Values estimated by a neural network for possibly hypothetical materials:

| Compound | Space group | Theory | Estimated band gap [eV] |
|---|---|---|---|
| Rh8Sn2NiTi6Mg2 | Pmma, #51 | ML-r²SCAN | 0.00 |